According to ML-r2SCAN, MoNi3Pt4 [R-3m] has a daylight through a 10 nm film of 12.4 %. At the ML-r2SCAN level, V2Ni3Pd [Pmm2] shows a daylight through a 10 nm film of 10.5 %.